{"compound": "a-Ga–Si–As–Se (17 at.% Ga, 16 at.% Si, 34 at.% As and 33 at.% Se)", "method": "ML-r2SCAN+D3", "remark": "a learned potential made the glass", "predicted gap without tail states [eV]": 1.68}
{"compound": "Pb2TiO4", "space_group": "P3, No. 143", "system": "O diffusion via vacancies, ion charge: -2, path: the easiest", "method": "ML-HSE06 on a learned potential's paths", "migration barrier [eV]": 0.54}